Machine-learning estimates, not calculations

Fm-3m Fe3Al(100) on Pm-3m NbRh3(100) was studied in ML-estimated r2SCAN+rVV10, where its work of interfacial separation equals 4.28 J/m².
V8N (100) [P42/mnm] covered by copper diselenide (101) [Pnnm] was studied in ML-estimated r2SCAN+rVV10, where its work of interfacial separation equals 4.67 J/m².
Within ML-estimated r2SCAN+rVV10, MgAl2Se4 (0001) [R-3m] covered by RbSmO2 (10-11) [R-3m] is found to have a work of interfacial separation of 0.23 J/m².
Within ML-estimated r2SCAN+rVV10, cadmium selenide (10-10) [P63mc] covered by barium hexafluoronickelate(IV) (10-10) [R-3m] is found to have a work of interfacial separation of 0.58 J/m².
an osmium (0001) coating on thortveitite-structured yttrium disilicate (110) was studied in ML-estimated r2SCAN+rVV10 (remark: this method failed a lab check: a work of adhesion's change between two substrates), where its work of separation (WoS) equals 1.05 J/m².
actinium (111) [Fm-3m] covered by Hf5Si3 (0001) [P63/mcm] was studied in ML-estimated r2SCAN+rVV10, where its work of interfacial separation equals 2.42 J/m².
Within ML-estimated r2SCAN+rVV10, niobium phosphide (101) [I41md] covered by Nb5B6 (010) [Cmmm] is found to have a work of interfacial separation of 4.29 J/m².
Within ML-estimated r2SCAN+rVV10, hafnium dodecaboride (111) [Fm-3m] covered by Ni2In3 (0001) [P-3m1] is found to have a work of interfacial separation of 2.44 J/m².